A fitted model's guesses for known or invented materials

## Fm-3m Al(110) on Fm-3m NaCl(110), fit 2
ML-r2SCAN+rVV10 with HSE06 band edges results
remark: this method failed a lab check
Schottky barrier to the conduction band: 2.1 eV

## Nb5Se4 (110) [I4/m] contact to Nb2O5 (100) [C2/c]
ML-r2SCAN+rVV10 with HSE06 band edges results
remark: this method failed a lab check
Schottky barrier to the conduction band: 0.3 eV

## Fm-3m YB12(100) on P63/mmc MgMoN2(10-10), fit 2
ML-r2SCAN+rVV10 with HSE06 band edges results
remark: this method failed a lab check
Schottky barrier to the conduction band: 1.5 eV

## In (001) [I4/mmm] contact to Cu2GeS3 (010) [Cc]
ML-r2SCAN+rVV10 with HSE06 band edges results
remark: this method failed a lab check
Schottky barrier to the conduction band: 0.5 eV

## Cmcm TiSi2(010) on Fd-3m ZnGa2O4(100)
ML-r2SCAN+rVV10 with HSE06 band edges results
remark: this method failed a lab check
Schottky barrier to the conduction band: 0.6 eV

## LaSe (100) [Fm-3m] contact to Cu2HgSiTe4 (001) [I-42m]
ML-r2SCAN+rVV10 with HSE06 band edges results
remark: this method failed a lab check
Schottky barrier to the conduction band: 0.2 eV

## P63/mcm Hf5Al3N(10-10) on I41/a ZrGeO4(112)
ML-r2SCAN+rVV10 with HSE06 band edges results
remark: this method failed a lab check
Schottky barrier to the conduction band: 1.2 eV

## TiW (110) [Fd-3m] [bcc (110)] contact to FeGa3 (111) [P4_2/mnm]
ML-r2SCAN+rVV10 with HSE06 band edges results
remark: this method failed a lab check
Schottky barrier to the conduction band: 0.3 eV

## Ir2Si (010) [Pnma] contact to NaYS2 (0001) [R-3m]
ML-r2SCAN+rVV10 with HSE06 band edges results
remark: this method failed a lab check
Schottky barrier to the conduction band: 2.7 eV

## Y4C5 (100) [Pbam] contact to LiTaO3 (11-20) [R3c]
ML-r2SCAN+rVV10 with HSE06 band edges results
remark: this method failed a lab check
Schottky barrier to the conduction band: 0.6 eV

## CuTe (001) [Pmmn] contact to Ga2Se3 (010) [Cc], lattice match 2
ML-r2SCAN+rVV10 with HSE06 band edges results
remark: this method failed a lab check
Schottky barrier to the conduction band: 1.3 eV

## P63/mmc Ti2AlN(0001) on C2/m BiSe2(100)
ML-r2SCAN+rVV10 with HSE06 band edges results
remark: this method failed a lab check
Schottky barrier to the conduction band: 0.6 eV